# Approximate values from a learned model for known or invented materials (not simulated directly)

Calculations on cubic SrF₂(110)/cubic C(100) with ML-r2SCAN+rVV10 (remark: this method failed a lab check) yield a work of separation of 0.4 J/m².
With ML-r2SCAN+rVV10, we obtain for P63/mmc Nb4AlC3(0001) on P63/mmc WS2(0001) (remark: this method failed a lab check) a work of separation of 1.8 J/m².
Calculations on Pm-3m BaMoO3(111) on Fd-3m PrMg2(100), fit 2 with ML-r2SCAN+rVV10 (remark: this method failed a lab check) yield a work of separation of 2.4 J/m².
Calculations on cubic MgPd(110)/tetragonal CuGaS₂(101) with ML-r2SCAN+rVV10 (remark: this method failed a lab check) yield a work of separation of 1.4 J/m².
Calculations on C2/c Pd5B2(100) on R-3m Bi2Te2Se(0001) with ML-r2SCAN+rVV10 (remark: this method failed a lab check) yield a work of separation of 1.3 J/m².
With ML-r2SCAN+rVV10, we obtain for tetragonal V₃B₂(110)/orthorhombic YAlO₃(100) (remark: this method failed a lab check) a work of separation of 2.3 J/m².
With ML-r2SCAN+rVV10, we obtain for Pm-3m ScPd3(110) on F-43m AlAs(100) (remark: this method failed a lab check) a work of separation of 2.9 J/m².
Calculations on P3221 SiO2(10-10) on Ia-3 Y2O3(110) with ML-r2SCAN+rVV10 (remark: this method failed a lab check) yield a work of separation of 3.0 J/m².
Calculations on cubic HfW₂(111)/orthorhombic Cu₃Sn(100) with ML-r2SCAN+rVV10 (remark: this method failed a lab check) yield a work of separation of 4.1 J/m².
With ML-r2SCAN+rVV10, we obtain for tetragonal Zn₃P₂(100)/β-ZrMo₂O₈(001) (remark: this method failed a lab check) a work of separation of 0.7 J/m².
With ML-r2SCAN+rVV10, we obtain for rhombohedral HgIn(011̄2)/cubic GaP(110) (remark: this method failed a lab check) a work of separation of 0.9 J/m².
With ML-r2SCAN+rVV10, we obtain for bcc V(110)/cubic LaH₂(111) (remark: this method failed a lab check) a work of separation of 2.5 J/m².
Calculations on orthorhombic Ba₃P₄(010)/rhombohedral LiCoO₂(0001) with ML-r2SCAN+rVV10 (remark: this method failed a lab check) yield a work of separation of 0.9 J/m².
Calculations on Fm-3m Ar(100) on P42/nmc HfO2(100) with ML-r2SCAN+rVV10 (remark: this method failed a lab check) yield a work of separation of 0.2 J/m².
With ML-r2SCAN+rVV10, we obtain for rhombohedral GaF₃(011̄2)/orthorhombic NiSi(011), lattice match 4 (remark: this method failed a lab check) a work of separation of 1.2 J/m².
Calculations on P63/mmc Mg(0001) on P63mc GaN(10-10) with ML-r2SCAN+rVV10 (remark: this method failed a lab check) yield a work of separation of 1.9 J/m².
Calculations on orthorhombic LaAsTe(101)/tetragonal Si₃Ge(112) [diamond structure (110)] with ML-r2SCAN+rVV10 (remark: this method failed a lab check) yield a work of separation of 1.1 J/m².
With ML-r2SCAN+rVV10, we obtain for fcc Au(111)/rhombohedral Ba₂BiSbO₆(112̄0) (remark: this method failed a lab check) a work of separation of 0.8 J/m².
With ML-r2SCAN+rVV10, we obtain for cubic TiC(100)/half-Heusler YNiSb(110) (remark: this method failed a lab check) a work of separation of 1.8 J/m².
With ML-r2SCAN+rVV10, we obtain for cubic YB₆(111)/orthorhombic Y₃TaO₇(010) (remark: this method failed a lab check) a work of separation of 1.1 J/m².
With ML-r2SCAN+rVV10, we obtain for rhombohedral NaErS₂(101̄4)/β-Lu₂Si₂O₇(110) (remark: this method failed a lab check) a work of separation of 0.9 J/m².
With ML-r2SCAN+rVV10, we obtain for monoclinic MoO₂(100)/orthorhombic V₃B₄(001) (remark: this method failed a lab check) a work of separation of 3.5 J/m².
With ML-r2SCAN+rVV10, we obtain for cubic CoSi₂(110)/vacancy-ordered double perovskite Cs₂ZrCl₆(100) (remark: this method failed a lab check) a work of separation of 0.2 J/m².
Calculations on Fm-3m Pb(100) on Fm-3m LaN(100) with ML-r2SCAN+rVV10 (remark: this method failed a lab check) yield a work of separation of 0.9 J/m².